{"formula": "KMg2InTe4", "sg": "I-42m", "case": "gallium atom occupying an indium lattice site", "xc": "ML-HSE06", "remark": "further charges may be stable", "donor level (0/1+) below Ec [eV]": 2.43}
{"formula": "ordered Zn0.75Cd0.25S", "sg": "I-42m", "case": "aluminum atom occupying a zinc lattice site", "xc": "ML-HSE06", "remark": "further charges may be stable", "donor level (0/1+) below Ec [eV]": 0.03}
{"formula": "CdGeP2", "sg": "I-42d", "case": "phosphorus-on-cadmium antisite defect", "xc": "ML-DD-RSH-CAM", "remark": "further charges may be stable", "donor level (0/1+) below Ec [eV]": 0.78}
{"formula": "Mg2Cd3Se5", "sg": "I-4m2", "case": "Al on Mg's site", "xc": "ML-r²SCAN+rVV10 with HSE06 band edges", "remark": "further charges may be stable", "donor level (0/1+) below Ec [eV]": 0.02}